# Predictions of a model fitted to DFT for real and hypothetical materials (not calculations)

According to ML-DFT (r2SCAN), BaAuIn2 [Cmcm, No. 63] has a Drude plasma energy (maximum over directions) of 4.25 eV.